Surrogate-model predictions

{"compound": "zinc-blende GaP", "space_group": "F-43m", "system": "1NN complex of interstitial C with one Fe atom in an interstitial position", "method": "ML-predicted HSE06", "remark": "shallow levels aren't counted", "E_C − ε(0/-1) [eV]": 0.83}
{"compound": "Si2N2O", "space_group": "Cmc21", "system": "Cl_N-F_i pair", "method": "ML-estimated HSE06", "binding energy evaluated at the conduction band's bottom [eV]": -0.31}
{"compound": "alpha-quartz SiO2", "space_group": "P3221", "system": "O vacancy and substitutional P on the O site side by side", "method": "surrogate HSE06", "equilibrium binding energy at the valence band's top [eV]": -1.85}
{"compound": "CaF2", "space_group": "Fm-3m", "system": "interstitial S diffusion, fluorite-type, charge 0", "method": "estimated r2SCAN", "activation energy for migration [eV]": 0.63}
{"compound": "Al2O3", "space_group": "R-3c", "system": "N(i) carrying total charge -1, corundum", "method": "estimated r2SCAN", "kinetic barrier to long-range diffusion [eV]": 1.68}
{"compound": "AlAs", "system": "0 state of interstitially diffusing Ru, zinc-blende", "method": "surrogate HSE06", "diffusion barrier [eV]": 1.14}
{"compound": "cubic BN", "system": "complex of a C_B substitution and a Zn_B substitution", "method": "ML-estimated HSE06", "binding energy (positive if they attract) (C_B(+1) + Zn_B(0) → C_B–Zn_B(+1)) [eV]": 0.48}
{"compound": "ZrO2", "system": "N(O) diffusing via V(O) carrying total charge +1, tetragonal", "method": "ML-predicted r2SCAN", "migration energy [eV]": 1.14}
{"compound": "rutile GeO2", "space_group": "P42/mnm", "system": "substitutional arsenic on the oxygen sublattice next to lanthanum replacing a germanium atom", "method": "ML-estimated HSE06", "remark": "shallow levels aren't counted", "ε(+4/+2) − E_V [eV]": 1.29}
{"compound": "zinc-blende GaAs", "system": "one Na atom in place of a host Ga atom and Si substituting for As on neighbouring sites", "method": "ML-HSE06", "binding energy in the neutral charge state [eV]": 0.64}
{"compound": "zinc-blende ZnSe", "system": "interstitially diffusing Zr in charge state +1", "method": "ML-HSE06", "migration barrier [eV]": 1.52}
{"compound": "diamond-cubic Ge", "space_group": "Fd-3m", "system": "1NN complex of a single H interstitial with the Te-on-Ge substitution", "method": "surrogate HSE06", "binding energy of the complex formed via Te_Ge(+2) + H_i(-1) → Te_Ge–H_i(+1) [eV]": 1.3}
{"compound": "polar orthorhombic HfO2", "space_group": "Pca21", "system": "Zr substituting for Hf with one Na atom in an interstitial position as its nearest neighbour", "method": "estimated HSE06", "remark": "shallow levels aren't counted", "thermodynamic 0/-1 level above the valence band [eV]": 5.69}
{"compound": "rock-salt MgO", "system": "nearest-neighbor pair of interstitial N and Zr at a Mg site", "method": "estimated HSE06", "remark": "shallow levels aren't counted", "+4/+3 level, VBM-referenced [eV]": 0.2}
{"compound": "zinc blende Si0.5Ge0.5", "system": "Pd at the Ge position next to vanadium at the Si position, ordered alloy phase", "method": "estimated HSE", "E_b ((Pd_Ge-vanadium_Si)^{1-} from Pd_Ge^{1-} + vanadium_Si^{0}, positive if bound) [eV]": 0.87}
{"compound": "wurtzite AlN", "system": "sodium atom occupying an aluminum site next to phosphorus on the aluminum site", "method": "ML-HSE06", "remark": "shallow levels aren't counted", "position of the 0/-2 level above the VBM [eV]": 4.84}
{"compound": "wurtzite GaN", "system": "S at a site normally held by N and Mn on the Ga sublattice on neighbouring sites", "method": "ML-predicted HSE06", "defect-pair binding energy for Mn_Ga(0) + S_N(+1) → Mn_Ga–S_N(+1) [eV]": 0.48}
{"compound": "Si", "space_group": "Fd-3m", "system": "Ru migration by the vacancy mechanism, diamond-cubic, on Si's site, paired with a vacancy of Si, charge -2", "method": "estimated HSE06", "diffusion barrier [eV]": 1.86}
{"compound": "diamond", "system": "vacancy-assisted Ga on C sites (with V_C), q = +1", "method": "ML-HSE06", "rate-limiting migration barrier [eV]": 9.46}
{"compound": "beta-Ga2O3", "space_group": "C2/m", "system": "Na-on-Ga substitution directly beside one C atom in place of a host O atom", "method": "ML-HSE06", "defect-pair binding energy for C_O(+4) + Na_Ga(-2) → C_O–Na_Ga(+2) [eV]": 3.65}
{"compound": "rutile TiO2", "system": "Na_Ti-Na_i pair", "method": "surrogate HSE06", "binding energy (positive if they attract) (between neutral defects) [eV]": 3.47}
{"compound": "romarchite (SnO)", "system": "1NN complex of K at an interstitial site with C at an interstitial site", "method": "ML-HSE06", "complex binding energy for total charge +1 [eV]": 0.45}
{"compound": "bixbyite In2O3", "system": "Fe at an interstitial site with the O interstitial as its nearest neighbour", "method": "surrogate HSE06", "E_B (neutral) [eV]": 1.65}
{"compound": "YF3", "system": "diffusing Hf interstitials in the +4 charge state, orthorhombic", "method": "ML-estimated r2SCAN", "energy barrier for diffusion (excluding formation) [eV]": 2.3}
{"compound": "cubic Sc2O3", "space_group": "Ia-3", "system": "In replacing a Sc atom next to a Cl atom at an interstitial site", "method": "ML-estimated HSE06", "fixed-charge binding energy for In_Sc(0) + Cl_i(+1) → In_Sc–Cl_i(+1) [eV]": 0.18}
{"compound": "bixbyite Y2O3", "system": "O at an interstitial site and C substituting for O side by side", "method": "estimated HSE06", "binding energy (positive if they attract) (between neutral defects) [eV]": 5.13}
{"compound": "zinc-blende GaSb", "system": "Ba at a Ga site next to La in place of one Ga atom", "method": "surrogate HSE06", "remark": "shallow levels aren't counted", "transition level above valence band (0/-1) [eV]": 0.08}
{"compound": "zircon, ZrSiO4", "system": "complex of Na on the Zr sublattice and the S-on-O substitution at nearest-neighbour separation", "method": "estimated HSE06", "association energy for Na_Zr(-1) + S_O(+2) → Na_Zr–S_O(+1) [eV]": 3.9}
{"compound": "rutile SnO2", "system": "V_O-Cl_i complex", "method": "surrogate HSE06", "binding energy for all-neutral constituents [eV]": 1.16}
{"compound": "c-BAs", "system": "Cr interstitial with a single Li atom replacing B as its nearest neighbour", "method": "estimated HSE06", "remark": "shallow levels aren't counted", "thermodynamic charge transition level (0/-1) from the valence band [eV]": 0.63}
{"compound": "bulk 2H-WS2", "system": "La on W's site next to Ta on W's site", "method": "estimated HSE06", "binding energy of the complex formed via La_W(0) + Ta_W(-1) → La_W–Ta_W(-1) [eV]": 0.19}
{"compound": "hexagonal La2O3", "space_group": "P-3m1", "system": "Mg occupying one La site adjacent to one Ge atom in place of a host La atom", "method": "ML-predicted HSE06", "binding energy for Ge_La(+1) + Mg_La(-1) → Ge_La–Mg_La(0) [eV]": 0.4}